Calculated results with some random noise added

Formula  Space group  System  Theory  Remark  Result
ordered Hf<sub>0.5</sub>Zr<sub>0.5</sub>O<sub>2</sub>  No. 7  C-Y pair (C<sub>O</sub>–Y<sub>Zr</sub>), ordered alloy  approximate HSE06  -  transition level above valence band (-1/-2) 3 eV
w-aluminum nitride  -  C on the N site (C<sub>N</sub>)  approximate HSE06  C_N(+4) may not be converged  transition level above valence band (+4/+1) -0.23 eV
quartz (silica)  No. 154  Al-Zr pair (Al<sub>Si</sub>–Zr<sub>Si</sub>)  approximate HSE06  -  binding energy (positive if they attract) (Fermi level at mid-gap) -0.32 eV
4H-silicon carbide  -  B-Be pair (B<sub>C</sub>–Be<sub>Si</sub>)  approximate HSE06  B_C–Be_Si can rearrange into a lower defect  binding energy (positive if they attract) (between neutral defects) 1.14 eV
β-gallium oxide  No. 12  Fe-Hf pair (Fe<sub>Ga</sub>–Hf<sub>Ga</sub>)  approximate HSE06  -  binding energy (positive if they attract) (between neutral defects) 1.21 eV
theta-alumina  -  Mg-vacancy pair (Mg<sub>Al</sub>–v<sub>Al</sub>)  approximate HSE06  Mg_Al–v_Al(-3) may not be converged; Mg_Al–v_Al(-4) may not be converged; Mg_Al–v_Al can rearrange into a lower defect  transition level above valence band (-3/-4) 2.62 eV
monoclinic hafnium oxide  -  S-Sc pair (S<sub>O</sub>–Sc<sub>Hf</sub>)  approximate HSE06  a level of S_O–Sc_Hf may be missing  binding energy (positive if they attract) (S_O(0) + Sc_Hf(-1) → S_O–Sc_Hf(-1)) 0.66 eV
wurtzite gallium nitride  No. 186  Li-O pair (Li<sub>Ga</sub>–O<sub>N</sub>)  approximate HSE06  -  binding energy (positive if they attract) (Li_Ga(-1) + O_N(+1) → Li_Ga–O_N(0)) 1.76 eV